* AlGeO3 (C2/m), (010) surface: ML-r2SCAN ionization energy 6.7 eV